Surrogate-model predictions

* β-Si3N4 (P6_3/m), carbon-lithium pair (C_{N}–Li_{Si}): ML-hybrid DFT (HSE06) (remark: shallow levels aren't counted) trap depth Ec − Et (1-/2-) 3.54 eV
* 4H-SiC, nitrogen-yttrium pair (N_{C}–Y_{Si}): ML-predicted hybrid DFT (HSE06) (remark: shallow levels aren't counted) trap depth Ec − Et (1+/0) 2.9 eV
* HfZrO4 (Pc), Mn on Zr's site next to Sr on Hf's site, an ordered alloy: estimated hybrid DFT (HSE06) (remark: shallow levels aren't counted) trap depth Ec − Et (3-/4-) 2.32 eV
* rhombohedral LaAlO3 (R-3c), Mn on La's site next to Sr on La's site: estimated hybrid DFT (HSE06) (remark: shallow levels aren't counted) trap depth Ec − Et (1+/0) 4.82 eV
* monoclinic ZrO2, carbon-carbon pair (C_{O}–C_{Zr}): estimated hybrid DFT (HSE06) (remark: shallow levels aren't counted) trap depth Ec − Et (2+/2-) 1.77 eV
* monoclinic Ga2O3, oxygen-tungsten pair (O_{Ga}–W_{Ga}): estimated hybrid DFT (HSE06) (remark: shallow levels aren't counted) trap depth Ec − Et (3+/2+) 2.49 eV
* rutile (TiO2), molybdenum-silicon pair (Mo_{Ti}–Si_{O}): ML-estimated hybrid DFT (HSE06) (remark: shallow levels aren't counted) trap depth Ec − Et (8+/6+) 1.63 eV
* InGaZnO4 (P2/m), O-site vacancy paired with a K atom occupying a Zn lattice site, ordered alloy: ML-predicted hybrid DFT (HSE06) (remark: shallow levels aren't counted) trap depth Ec − Et (2+/1+) 2.82 eV
* rutile GeO2 (P4_2/mnm), lanthanum-vacancy pair (La_{Ge}–V_{Ge}): estimated hybrid DFT (HSE06) (remark: shallow levels aren't counted) trap depth Ec − Et (2-/3-) 1.48 eV
* GaAs, tin-lithium pair (Sn_{Ga}–Li_{i}): ML-estimated hybrid DFT (HSE06) (remark: shallow levels aren't counted) trap depth Ec − Et (2+/0) 0.14 eV
* zinc-blende BN, hafnium-magnesium pair (Hf_{B}–Mg_{B}): ML-estimated hybrid DFT (HSE06) (remark: shallow levels aren't counted) trap depth Ec − Et (0/1-) 0.32 eV
* AlN, arsenic-silicon pair (As_{N}–Si_{N}): ML-hybrid DFT (HSE06) (remark: shallow levels aren't counted) trap depth Ec − Et (0/1-) 2.66 eV
* InP, copper-hafnium pair (Cu_{In}–Hf_{In}): ML-predicted hybrid DFT (HSE06) (remark: shallow levels aren't counted) trap depth Ec − Et (0/1-) 1.1 eV
* alpha-quartz SiO2 (P3221), vacancy of O next to interstitial Li: ML-estimated hybrid DFT (HSE06) (remark: shallow levels aren't counted) trap depth Ec − Et (3+/1+) 6.09 eV
* bixbyite In2O3, carbon-copper pair (C_{i}–Cu_{i}): ML-predicted hybrid DFT (HSE06) (remark: shallow levels aren't counted) trap depth Ec − Et (5+/3+) 1.29 eV
* wurtzite ZnO (P63mc), S on O's site next to interstitial O: surrogate hybrid DFT (HSE06) (remark: shallow levels aren't counted) trap depth Ec − Et (2+/1+) 1.95 eV
* hafnon (HfSiO4), silver-sodium pair (Ag_{Si}–Na_{i}): ML-predicted hybrid DFT (HSE06) (remark: shallow levels aren't counted) trap depth Ec − Et (0/1-) 5.41 eV
* 2H-WS2 (P63/mmc), Te on S's site next to Ti on W's site: surrogate hybrid DFT (HSE06) (remark: shallow levels aren't counted) trap depth Ec − Et (0/1-) 1.25 eV
* cuprite cuprous oxide, pair made of substitutional B on the Cu site and Co at an interstitial site: estimated hybrid DFT (HSE06) (remark: shallow levels aren't counted) trap depth Ec − Et (1+/0) 0.55 eV
* diamond cubic Si (Fd-3m), vanadium (V, which isn't a vacancy) on Si's site next to interstitial Cu: surrogate hybrid DFT (HSE06) (remark: shallow levels aren't counted) trap depth Ec − Et (1+/0) 0.67 eV
* monoclinic HfO2, arsenic-sulfur pair (As_{Hf}–S_{O}): surrogate hybrid DFT (HSE06) (remark: shallow levels aren't counted) trap depth Ec − Et (1-/3-) 0.91 eV
* wurtzite GaN (P63mc), Sn on Ga's site next to interstitial Cl: ML-predicted hybrid DFT (HSE06) (remark: shallow levels aren't counted) trap depth Ec − Et (1+/0) 1.25 eV
* Si2N2O (Cmc2_1), fluorine-lithium pair (F_{O}–Li_{i}): ML-hybrid DFT (HSE06) (remark: shallow levels aren't counted) trap depth Ec − Et (0/2-) 0.59 eV
* cubic Sc2O3 (Ia-3), vacancy of Sc next to interstitial Co: ML-hybrid DFT (HSE06) (remark: shallow levels aren't counted) trap depth Ec − Et (1-/2-) 1.7 eV